Output of a DFT surrogate for materials that may not exist (not simulated directly).

With ML-r²SCAN, we obtain for La₂Au₄SnSr (P3̄m1, trigonal) a reflectance (550 nm) of 50.0 %. Calculations on BCuO₃ (P3̄m1, trigonal) with ML-r²SCAN yield a mean longitudinal polar phonon of 78.7 meV. Calculations on Mn3InP3 (C2221) with ML-r²SCAN yield a largest atomic moment of 3.73 μB. With ML-r2SCAN+U, we obtain for NiFe12O19 (P63/mmc) a lead of parallel spins over the best other order of -247 meV per magnetic atom. With ML-r²SCAN, we obtain for Hf₃TiMn₄Ni₂Sn₂ (I4̄m2, tetragonal) a reflectance (550 nm) of 49.3 %. Calculations on Ba₃Ir₂P₅F₂ (I4/mmm, tetragonal) with ML-r²SCAN yield a resistivity times mean free path of 33.4 ×10⁻¹⁶ Ω m². With ML-r²SCAN, we obtain for the CeCrN₂ (102̄) surface (P2₁/c, monoclinic) a tensile surface stress averaged over directions of 0.92 N/m. With ML-r²SCAN, we obtain for Rb₆La₂Se₃O₁₅ (P2₁/c, monoclinic) a hole mass (along c) of 16.0 m_e. With ML-r²SCAN, we obtain for Ni₈B₂As (C2/m, monoclinic) an interband ε2 (3 eV) of 10.7. With ML-HSE06, we obtain for Eu₂TiCu₂O₇ (P1̄, triclinic) a birefringence of 0.192. Calculations on Zr₅Ru₄Pd (P4/mmm, tetragonal) with ML-r²SCAN yield an elastic constant (C33) of 278 GPa. With ML-r2SCAN with HSE06 band edges, we obtain for C on As's site in Ga4AsP3 (P-43m) (in the growth that favours it most) (remark: further charges may be stable) a formation energy with Fermi level at valence band top (charge 0) of 2.08 eV. Calculations on Cd2MgSnTe4 (I-4) with ML-r2SCAN+rVV10 shifted to the HSE06 gap yield a refractive index at 589 nm (along c) of 3.12. With ML-r²SCAN, we obtain for Li3SnSb3Te7 (R3) a largest shear d of 75 pC/N. With ML-r²SCAN, we obtain for Sn₃O₅ (P6₃/mmc, hexagonal) a net moment of 0.000 μB per atom. Calculations on Cmc21 Ca3Ti2O7(100) on Pca21 Bi2MoO6(100) with ML-r2SCAN+rVV10 with HSE06 band edges yield a conduction offset (film less substrate) of 0.62 eV. With ML-r2SCAN+SOC, we obtain for TlAu₃SeS (P3m1, trigonal) a valence spin splitting coefficient α of 0.1834 eV Å. With ML-r²SCAN, we obtain for Ge₄Zn₃Sb (I4/mmm, tetragonal) an elastic constant (C12) of 46 GPa. With ML-r2SCAN+U, we obtain for Mg₁₄CaVO₁₆ (Pmmm, orthorhombic) a largest spin moment within a sphere of 2.21 μB. Calculations on TbMnB₄ (Pbam, orthorhombic) with ML-r²SCAN yield a lowest plasma frequency of 1.68 eV. With ML-r²SCAN, we obtain for KAl(SeO₃)₂ (Pnma, orthorhombic) a distance to the next conduction band of 0.02 eV. With ML-r2SCAN with HSE06 band edges, we obtain for a C-on-S antisite in C₁₆H₁₀N₂OS (P1̄, triclinic) (at the defect's most favorable μ limit) (remark: further charges may be stable) a formation energy with Fermi level at valence band top (charge +2) of 2.11 eV. With ML-r²SCAN, we obtain for La₂Co₂Ni₂Ge₃P (Cm, monoclinic) a permittivity at 633 nm (ε2) of 14.7. Calculations on Fe₂ReAl (P4/mmm, tetragonal) with ML-r²SCAN (remark: probably metallic, and in good metals electrons carry most of the heat) yield a minimum lattice thermal conductivity of 1.17 W/(m K). Calculations on Ag₂MnF₆ (P6₃mc, hexagonal) with ML-r2SCAN+U yield an electron mass (in the ab plane) of 3.3 m_e. With ML-r2SCAN+rVV10, we obtain for U₇In₁₆Sn₃I₂₈Cl₂₂ (C2/m, monoclinic) an elastic constant (C33) of 22 GPa. Calculations on Mg₃CdSn₄F₁₆ (Imm2, orthorhombic) with ML-r2SCAN+U yield a net moment of 0.000 μB per atom. Calculations on hexagonal NbSe₂(0001) on a trigonal BaMg₂Bi₂(0001) substrate with ML-r2SCAN+rVV10 yield a shortest distance across of 2.68 Å. Calculations on Ca vacancy in Ca2Ge (Pnma) with ML-HSE06 (remark: further charges may be stable) yield a transition level below conduction band (0/-1) of 0.71 eV. Calculations on Cu₂Ga₂Te₃S (C2, monoclinic) with ML-r²SCAN yield a hole polaron binding of 6.5 meV. Calculations on cubic HoTl(100) on a tetragonal ZnF₂(100) substrate with ML-r2SCAN+rVV10 yield a shortest distance across of 2.09 Å. Calculations on Er8Cr13Fe13Sb4C4 (P-4m2) with ML-r²SCAN (remark: 4f moments left out) yield a magnetisation of 0.117 T.